Estimated by a model fitted to DFT

We ran ML-predicted r²SCAN+rVV10 on a B2 VTc(100)/tetragonal AuI(001) junction (remark: this method failed a lab check: work of separation) and found that its work of separation is 1.47 J/m².